Calculated results with some random noise added

When C on O's site next to F on O's site in monoclinic HfO2 [P21/c] is calculated with approximate HSE06, the binding energy associated with C_O(-2) + F_O(+1) → C_O–F_O(-1) is 0.67 eV.